Estimates, from a fitted model

ML-estimated highest phonon frequency [cm⁻¹]:
Ho₀.₅Al₁.₅Cu₂O₅: 770
K2SeS3: 440
Li6CuB3SeN5: 1600
Na₆Ga₃H₁₉Ru: 1800
V₂HgAs₂O₉: 1000
K₂.₃₁Ca₃Ni₀.₆₉O₈: 780
KAg₃(IrO₃)₂: 670
Eu2Ce2Fe2O9: 660
FePt₃O₆: 700
K₆Tb₂I₃N₃: 450
AlAg(AsS₃)₂ (P2/c, no. 13): 480
BaCuO₂: 540
LaMn5O12: 760
LuH₁.₉₆N₀.₀₁₉₂Ge₀.₀₀₀₈: 1200
Ti6Fe5: 320
Ba₂CdSeO₆: 760